# Surrogate-model predictions for materials that may not exist (not calculations)

| Formula | Theory | Remark | Unrelaxed work of separation [J/m²] |
|---|---|---|---|
| crystalline CrTi on amorphous ZrO2 | ML-r2SCAN meta-GGA | a learned potential made the glass | 4.48 |
| ReIr on amorphous HfSiO4 | ML-r2SCAN meta-GGA | a learned potential made the glass | 1.16 |
| AgIr on amorphous ZrO2 | ML-r2SCAN meta-GGA | a learned potential made the glass | 0.68 |
| Pt3Lu–amorphous HfO2 interface | ML-r2SCAN meta-GGA | a learned potential made the glass | 2.43 |
| largely disordered LuNb on amorphous Al2O3 | ML-r2SCAN meta-GGA | a learned potential made the glass | 4.42 |
| largely disordered Zr3Tc–amorphous Al2O3 interface | ML-r2SCAN meta-GGA | a learned potential made the glass | 3.93 |
| crystalline Ta3TiN4 on amorphous ZrO2 | ML-r2SCAN meta-GGA | a learned potential made the glass | 1.92 |
| crystalline ReMg–amorphous ZrO2 interface | ML-r2SCAN meta-GGA | a learned potential made the glass | 3.36 |
| crystalline Pt3Hf–amorphous Al2O3 interface, with 2 interfacial O atoms per nm² | ML-r2SCAN meta-GGA | a learned potential made the glass | 3.05 |
| crystalline HfTiN2–amorphous Al2O3 interface, with 4.5 interfacial O atoms per nm² | ML-r2SCAN meta-GGA | a learned potential made the glass | 4.41 |
| crystalline HfTaN2–amorphous Al2O3 interface, with 4.5 interfacial O atoms per nm² | ML-r2SCAN meta-GGA | a learned potential made the glass | 4.54 |
| Si3Mo on amorphous SiO2 | ML-r2SCAN meta-GGA | a learned potential made the glass | 0.48 |
| Sn3Ni–amorphous ZrO2 interface | ML-r2SCAN meta-GGA | a learned potential made the glass | 0.37 |
| Ta3Sb–amorphous Al2O3 interface | ML-r2SCAN meta-GGA | a learned potential made the glass | 0.72 |
| largely disordered Tc3Pb on amorphous HfO2 | ML-r2SCAN meta-GGA | a learned potential made the glass | 0.98 |
| crystalline Zr3MoC4–amorphous HfO2 interface | ML-r2SCAN meta-GGA | a learned potential made the glass | 1.80 |